{"compound": "Ag1 Al3 Ca2 Zn3", "space_group": "P63/mmc, hexagonal", "method": "ML-r²SCAN", "visible light transmission (VLT) through a 10 nm film [%]": 20.8}
{"compound": "Ag2 Al4 Zn3", "space_group": "P4/nmm, tetragonal", "method": "ML-r²SCAN", "visible light transmission (VLT) through a 10 nm film [%]": 12.0}
{"compound": "As1 C3 Ti4", "space_group": "P63/mmc, hexagonal", "method": "ML-r²SCAN", "visible light transmission (VLT) through a 10 nm film [%]": 25.8}
{"compound": "Ba1 Ga1 Pd6", "space_group": "P4/mmm, tetragonal", "method": "ML-r²SCAN", "visible light transmission (VLT) through a 10 nm film [%]": 23.6}
{"compound": "Cu12 La1 Pt18", "space_group": "P-3, trigonal", "method": "ML-r²SCAN", "visible light transmission (VLT) through a 10 nm film [%]": 21.6}
{"compound": "Al1 P1 Pt5", "space_group": "P4/mmm, tetragonal", "method": "ML-r²SCAN", "visible light transmission (VLT) through a 10 nm film [%]": 12.9}
{"compound": "Ca2Pt6ZnB", "space_group": "R-3m", "method": "ML-r²SCAN", "visible light transmission (VLT) through a 10 nm film [%]": 20.7}
{"compound": "Ca3Pd3Ga2", "space_group": "Cmcm", "method": "ML-r²SCAN", "visible light transmission (VLT) through a 10 nm film [%]": 38.7}
{"compound": "InPtCu2", "space_group": "I-4m2", "method": "ML-r²SCAN", "visible light transmission (VLT) through a 10 nm film [%]": 35.5}
{"compound": "Sb2 Ti1 Zr6", "space_group": "P-62m, hexagonal", "method": "ML-r²SCAN", "visible light transmission (VLT) through a 10 nm film [%]": 23.7}
{"compound": "Pb2SnCl", "space_group": "R-3m", "method": "ML-r2SCAN+rVV10", "visible light transmission (VLT) through a 10 nm film [%]": 16.3}
{"compound": "Nb1 Pd1", "space_group": "Pm-3m, cubic", "method": "ML-r²SCAN", "visible light transmission (VLT) through a 10 nm film [%]": 25.8}
{"compound": "Sr6Ga8Fe3Co", "space_group": "P21/m", "method": "ML-r²SCAN", "visible light transmission (VLT) through a 10 nm film [%]": 30.2}
{"compound": "Ag6 Ca9 Pd10 Pt14 Sn8", "space_group": "Pmmn, orthorhombic", "method": "ML-r²SCAN", "visible light transmission (VLT) through a 10 nm film [%]": 30.1}
{"compound": "Fe1 Ho1 Ni11 Sn1 U2", "space_group": "R-3m, rhombohedral", "method": "ML-r²SCAN", "visible light transmission (VLT) through a 10 nm film [%]": 18.2}
{"compound": "CaNiPdGa2", "space_group": "I-4m2", "method": "ML-r²SCAN", "visible light transmission (VLT) through a 10 nm film [%]": 33.0}
{"compound": "Al4 Pd4 Sr3", "space_group": "R-3, rhombohedral", "method": "ML-r²SCAN", "visible light transmission (VLT) through a 10 nm film [%]": 39.0}
{"compound": "Al12 Fe4 Ir1 Pd1 Tb1", "space_group": "P-6m2, hexagonal", "method": "ML-r²SCAN", "visible light transmission (VLT) through a 10 nm film [%]": 23.0}
{"compound": "As3 Ba2 Nb1", "space_group": "Cmcm, orthorhombic", "method": "ML-r2SCAN+rVV10", "visible light transmission (VLT) through a 10 nm film [%]": 39.5}
{"compound": "Fe2 Ga1 Pd4 Sn1", "space_group": "R-3m, rhombohedral", "method": "ML-r²SCAN", "visible light transmission (VLT) through a 10 nm film [%]": 33.5}
{"compound": "Sc3Zn3Ga3Co4", "space_group": "R-3c", "method": "ML-r²SCAN", "visible light transmission (VLT) through a 10 nm film [%]": 23.8}
{"compound": "As1 Ni1 Zr2", "space_group": "P21/m, monoclinic", "method": "ML-r²SCAN", "visible light transmission (VLT) through a 10 nm film [%]": 30.4}
{"compound": "Ca1 Pt3 Sn1", "space_group": "Cc, monoclinic", "method": "ML-r²SCAN", "visible light transmission (VLT) through a 10 nm film [%]": 23.4}
{"compound": "Sc2Al6Ga2Ag8Sn", "space_group": "P-4m2", "method": "ML-r²SCAN", "visible light transmission (VLT) through a 10 nm film [%]": 20.0}